Estimated by a model fitted to DFT

With surrogate r2SCAN+rVV10, we obtain for P63/mmc praseodymium (0001)/R-3m Ba3P2O8 (0001) (remark: this method failed a lab check: work of separation) a work of separation of 0.54 J/m2.
Calculations on hafnium (0001)/zircon-structured zirconium silicate (101) with surrogate r2SCAN+rVV10 (remark: this method failed a lab check: a work of adhesion's change between two substrates) yield a work of separation of 1.99 J/m2.
Calculations on P63/mmc Ti2AlN(0001) on Fm-3m Na2Te(110) with surrogate r2SCAN+rVV10 (remark: this method failed a lab check: work of separation) yield a work of separation of 1.38 J/m2.
With surrogate r2SCAN+rVV10, we obtain for P6/mmm scandium diboride (11-20)/Fm-3m rubidium fluoride (100) (remark: this method failed a lab check: work of separation) a work of separation of 0.82 J/m2.
Calculations on P63/mmc Co(10-11) on R-3m Bi(01-12) with surrogate r2SCAN+rVV10 yield a work of separation of 2.35 J/m2.
With surrogate r2SCAN+rVV10, we obtain for P63/mmc erbium (0001)/Pm-3m MgAu (110) a work of separation of 2.42 J/m2.
Calculations on P21/m hafnium tritelluride (001)/Pmn21 Cu2MgSiS4 (010) with surrogate r2SCAN+rVV10 (remark: this method failed a lab check: work of separation) yield a work of separation of 0.32 J/m2.
With surrogate r2SCAN+rVV10, we obtain for Fm-3m lead (100)/Cmc21 potassium triselenide (010) (remark: this method failed a lab check: work of separation) a work of separation of 0.47 J/m2.
Calculations on Fm-3m hafnium oxide (110)/Fm-3m lead selenide (110) with surrogate r2SCAN+rVV10 yield a work of separation of 0.77 J/m2.
With surrogate r2SCAN+rVV10, we obtain for C2/m Nb6C5 (11-1)/Cmce gallium (111) a work of separation of 2.87 J/m2.
With surrogate r2SCAN+rVV10, we obtain for P21/c LaVO4(010) on I4/mcm TlInTe2(110) a work of separation of 0.72 J/m2.
Calculations on Fd-3m LaRu2(100) on I-4 Cu2ZnSnS4(100) with surrogate r2SCAN+rVV10 (remark: this method failed a lab check: work of separation) yield a work of separation of 2.97 J/m2.
Calculations on R-3m arsenic (0001)/P3121 gallium arsenate (0001) with surrogate r2SCAN+rVV10 (remark: this method failed a lab check: work of separation) yield a work of separation of 0.54 J/m2.
With surrogate r2SCAN+rVV10, we obtain for Cmcm ScGe(001) on P-3m1 Sb2Te(0001) a work of separation of 0.83 J/m2.
Calculations on P-3m1 BaMg2P2 (10-11)/Pmc21 AlInN2 (110) [wurtzite (10-10)] with surrogate r2SCAN+rVV10 yield a work of separation of 1.36 J/m2.
With surrogate r2SCAN+rVV10, we obtain for P63/mcm Hf5Ge3 (10-10)/P63/mmc samarium (0001) a work of separation of 2.9 J/m2.
With surrogate r2SCAN+rVV10, we obtain for I4/mcm diiron boride (101)/Pmc21 AlInN2 (110) [wurtzite (10-10)] (remark: this method failed a lab check: work of separation) a work of separation of 1.91 J/m2.
Calculations on I4/mmm NbPd3 (112)/Fm-3m silver (111) with surrogate r2SCAN+rVV10 yield a work of separation of 3.07 J/m2.
Calculations on I-42d silver gallium selenide (110)/P4/nmm NaMgAs (101) with surrogate r2SCAN+rVV10 yield a work of separation of 0.56 J/m2.
Calculations on Fm-3m aluminum (111)/Fm-3m magnesium selenide (100) with surrogate r2SCAN+rVV10 (remark: this method failed a lab check: work of separation) yield a work of separation of 0.42 J/m2.
Calculations on Pcca BiGaO3 (001)/R-3c lanthanum aluminate (01-12) with surrogate r2SCAN+rVV10 yield a work of separation of 1.61 J/m2.
Calculations on P63/mmc strontium (0001)/P63/mmc potassium arsenide (10-10) with surrogate r2SCAN+rVV10 (remark: this method failed a lab check: work of separation) yield a work of separation of 0.33 J/m2.
Calculations on Pm-3m HoTl (111)/Fm-3m barium oxide (100) with surrogate r2SCAN+rVV10 (remark: this method failed a lab check: work of separation) yield a work of separation of 1.1 J/m2.
Calculations on P-3m1 SrMg2N2 (0001)/Fm-3m rubidium hexachloroplatinate (111) with surrogate r2SCAN+rVV10 yield a work of separation of 0.67 J/m2.